{"formula": "Cd4TeS3", "sg": "P-43m, no. 215", "case": "point defect N_{S}", "xc": "ML-r²SCAN+rVV10 with HSE06 band edges", "remark": "further charges may be stable", "(−1/0) charge transition level below the CBM [eV]": 1.37}
{"formula": "GeAlSe2", "sg": "I-42d", "case": "Al on Se's site", "xc": "ML-r²SCAN with HSE06 band edges", "remark": "further charges may be stable", "(−1/0) charge transition level below the CBM [eV]": 0.57}
{"formula": "Ca3Cu2Ag4S6", "sg": "C2/m, no. 12", "case": "point defect Ag_{Ca}", "xc": "ML-r²SCAN with HSE06 band edges", "remark": "further charges may be stable", "(−1/0) charge transition level below the CBM [eV]": 1.78}
{"formula": "SrAgTeF", "sg": "P4/nmm", "case": "Ag vacancy", "xc": "ML-DD-RSH-CAM", "remark": "further charges may be stable", "(−1/0) charge transition level below the CBM [eV]": 2.36}